Surrogate-model predictions

Formula & Space group & Case & Functional & Remark & Result \\
\hline
tetragonal GeO$_2$ & - & complex formed by an I dopant on an O site and a Se dopant on an O site & surrogate HSE06 hybrid DFT & shallow levels aren't counted & transition level above valence band (+4/+3) 0.06 eV \\
AlAs & - & As-vacancy-assisted migration of As-site F, 1+ charge state & surrogate HSE06 hybrid DFT & - & migration barrier 2.59 eV \\
ferroelectric orthorhombic HfO$_2$ & - & complex formed by a K dopant on a Hf site and an O self-interstitial & ML-HSE06 hybrid DFT & shallow levels aren't counted & transition level above valence band (-3/-5) 2.81 eV \\
low quartz (SiO$_2$) & - & complex formed by a Cd dopant on a Si site and a P dopant on an O site & ML-predicted HSE06 hybrid DFT & shallow levels aren't counted & transition level above valence band (0/-1) 3.57 eV \\
tetragonal ZrO$_2$ & No. 137 & interstitial Ru ($\mathrm{Ru_{i}}$) diffusion, neutral charge state & estimated r2SCAN meta-GGA & - & migration barrier 1.8 eV \\
β-Si$_3$N$_4$ & - & complex formed by an O dopant on a N site and interstitial Be & ML-HSE06 hybrid DFT & shallow levels aren't counted & transition level above valence band (-1/-3) 5.19 eV \\
2H-WSe$_2$ & No. 194 & complex formed by a Ge dopant on a W site and an O dopant on a Se site & ML-estimated HSE06 hybrid DFT & - & binding energy (positive if they attract) (Ge_W(-2) + O_Se(0) → Ge_W–O_Se(-2)) 0.15 eV \\
AlN & - & complex formed by a B dopant on an Al site and a Ga dopant on a N site & ML-predicted HSE06 hybrid DFT & - & binding energy (positive if they attract) (between neutral defects) 1.61 eV \\
MgO & - & complex formed by a C dopant on a Mg site and a missing O atom & surrogate HSE06 hybrid DFT & shallow levels aren't counted & transition level above valence band (+3/+2) 2.76 eV \\
CuAu-I ordered InGaAs$_2$ & - & complex formed by a Ta dopant on a Ga site and an Y dopant on a Ga site, ordered alloy & estimated HSE06 hybrid DFT & - & binding energy (positive if they attract) (Ta_Ga(0) + Y_Ga(0) → Ta_Ga–Y_Ga(0)) 0.07 eV \\
theta-Al$_2$O$_3$ & No. 12 & complex formed by a Sn dopant on an Al site and interstitial Cu & estimated HSE06 hybrid DFT & - & binding energy (positive if they attract) (Sn_Al(-1) + Cu_i(+1) → Sn_Al–Cu_i(0)) 1.2 eV \\
molybdenite (MoS$_2$) & No. 194 & complex formed by a Li dopant on a Mo site and a W dopant on a Mo site & ML-HSE06 hybrid DFT & - & binding energy (positive if they attract) (between neutral defects) 0.05 eV \\
Ag & - & Ag-vacancy-assisted migration of Ag-site Mg & surrogate r2SCAN meta-GGA & - & migration barrier 0.59 eV \\
Si & - & complex formed by a P substitutional and interstitial vanadium & ML-predicted HSE06 hybrid DFT & - & binding energy (positive if they attract) (P_Si(+1) + vanadium_i(+1) → P_Si–vanadium_i(+2)) -0.3 eV \\
zircon-type HfSiO$_4$ & No. 141 & interstitial C ($\mathrm{C_{i}}$) diffusion, 2+ charge state & ML-predicted r2SCAN meta-GGA & - & migration barrier 1.99 eV \\
β-Ga$_2$O$_3$ & No. 12 & interstitial W ($\mathrm{W_{i}}$) diffusion, 2+ charge state & estimated HSE06 hybrid DFT & - & migration barrier 1.32 eV \\